Output of a DFT surrogate for real and hypothetical materials (not first-principles results)

Formula & Symmetry & Method & Estimated band-gap energy [eV] \\
\hline
Ag$_{6}$HgBi$_{6}$O$_{13}$ & P-1 & ML-HSE06 & 2.71 \\
SrPd$_{3}$F$_{8}$ & P-1 & ML-HSE06 & 2.70 \\
Ba16TiNi16Si15 & R3 & ML-HSE06 & 0.00 \\
SrMg$_{16}$Cd$_{7}$F$_{48}$ & Cmcm & ML-HSE06 & 6.96 \\
Li$_{2}$HgSiSe$_{4}$ & P2$_{1}$ & ML-HSE06 & 2.64 \\
ZrOPo & P4/nmm & ML-G0W0 with spin-orbit coupling & 0.86 \\
Ti$_{2}$ON$_{2}$ & P1 & ML-DD-RSH-CAM & 2.16 \\
NaI$_{3}$O$_{8}$ & P-4 & ML-HSE06 & 4.60 \\
Mn$_{4}$O(VO$_{4}$)$_{2}$ & P2$_{1}$/c & ML-HSE06 & 2.31 \\
Ba$_{5}$OSe$_{4}$ & I4 & ML-HSE06 & 2.95 \\
La$_{5}$AsTe$_{4}$ & Immm & ML-HSEsol & 0.00 \\
SrMg$_{2}$P$_{2}$ & P-3m1 & ML-HSE06 & 2.09 \\